amorphous Hf90Cu10 oxide; ML-r2SCAN+rVV10 (remark: a learned potential made the glass); Young modulus 146 GPa
GeS monolayer/Fe(100); ML-r2SCAN+rVV10 with HSE06 band edges (remark: this method failed a lab check); n-type Schottky barrier 0.97 eV
Sr2Ga2GeO7 melilite; ML-HSE06, on the structure from r2SCANh; high-frequency dielectric constant (HSE06) 2.96
CuAu(101) bonded to Sr2TiO4(001) (K2NiF4 type); ML-r2SCAN+rVV10 with HSE06 band edges; n-type Schottky barrier 1.23 eV